Estimated by a model fitted to DFT

{"formula": "Cmcm NiB(010) on Pnma GeSe(100)", "xc": "ML-r²SCAN+rVV10", "remark": "this method failed a lab check: work of separation", "work of separation [J/m²]": 1.16}
{"formula": "Fm-3m Ca(100) on I4/mcm Ta2Si(211)", "xc": "ML-r²SCAN+rVV10", "work of separation [J/m²]": 2.17}
{"formula": "SrHg(100) covered by RuAl(100)", "xc": "ML-r²SCAN+rVV10", "work of separation [J/m²]": 2.81}
{"formula": "RbH(110) covered by Al(111)", "xc": "ML-r²SCAN+rVV10", "remark": "this method failed a lab check: work of separation", "work of separation [J/m²]": 0.59}
{"formula": "PbF4(001) covered by HgPo(100)", "xc": "ML-r²SCAN+rVV10", "remark": "this method failed a lab check: work of separation", "work of separation [J/m²]": 0.75}
{"formula": "V(110)/N-terminated TaN(11−21) (ε-TaN structure)", "xc": "ML-r²SCAN+rVV10", "remark": "this method has passed no lab check, and failed one on pairs that react", "work of separation [J/m²]": 4.8}
{"formula": "Li2S(110) covered by PtTe(0001)", "xc": "ML-r²SCAN+rVV10", "remark": "this method failed a lab check: work of separation", "work of separation [J/m²]": 0.35}
{"formula": "SrZrN2(10-14) covered by In(110)", "xc": "ML-r²SCAN+rVV10", "remark": "this method failed a lab check: work of separation", "work of separation [J/m²]": 0.88}
{"formula": "RbLuO2(10-14) covered by PtSe2(0001)", "xc": "ML-r²SCAN+rVV10", "remark": "this method failed a lab check: work of separation", "work of separation [J/m²]": 0.48}
{"formula": "LiBr(100) covered by HgCdTe2(100) [zincblende (110)]", "xc": "ML-r²SCAN+rVV10", "work of separation [J/m²]": 0.19}
{"formula": "PtSi(101) covered by Li(111)", "xc": "ML-r²SCAN+rVV10", "work of separation [J/m²]": 2.74}
{"formula": "PbTi3O7(001) covered by V2GaC(0001)", "xc": "ML-r²SCAN+rVV10", "remark": "this method failed a lab check: work of separation", "work of separation [J/m²]": 2.98}
{"formula": "SrV2O6(100) covered by Bi2Te2Se(0001)", "xc": "ML-r²SCAN+rVV10", "work of separation [J/m²]": 0.23}
{"formula": "Pt(111)/Hf-terminated HfB2(0001) (aluminium diboride type)", "xc": "ML-r²SCAN+rVV10", "remark": "this method has passed no lab check, and failed one on pairs that react", "work of separation [J/m²]": 6.34}
{"formula": "CoPt(001) covered by ScS(100)", "xc": "ML-r²SCAN+rVV10", "work of separation [J/m²]": 2.6}
{"formula": "P4/mmm MnPt(101) on I4/mcm CoSn2(110)", "xc": "ML-r²SCAN+rVV10", "work of separation [J/m²]": 2.73}
{"formula": "HfW2(110) covered by TaSb2(20-1)", "xc": "ML-r²SCAN+rVV10", "work of separation [J/m²]": 3.34}
{"formula": "CaTiO3(010) covered by CsPbCl3(110)", "xc": "ML-r²SCAN+rVV10", "work of separation [J/m²]": 0.48}
{"formula": "Co2FeAl(100) covered by Ir2Si(100)", "xc": "ML-r²SCAN+rVV10", "work of separation [J/m²]": 4.19}
{"formula": "InAs(110) covered by Bi2Sn2O7(110)", "xc": "ML-r²SCAN+rVV10", "work of separation [J/m²]": 0.6}
{"formula": "I4/mcm Ir3Si(110) on Pnma BiF3(101)", "xc": "ML-r²SCAN+rVV10", "remark": "this method failed a lab check: work of separation", "work of separation [J/m²]": 1.16}
{"formula": "ScSe(100) covered by body-centered cubic W(100)", "xc": "ML-r²SCAN+rVV10", "work of separation [J/m²]": 2.26}
{"formula": "CdSiAs2(101) covered by BaZnO2(01-12)", "xc": "ML-r²SCAN+rVV10", "work of separation [J/m²]": 0.71}
{"formula": "Fe(110)/C-terminated W2C(110) (ζ-Fe2N type)", "xc": "ML-r²SCAN+rVV10", "remark": "this method has passed no lab check, and failed one on pairs that react", "work of separation [J/m²]": 3.73}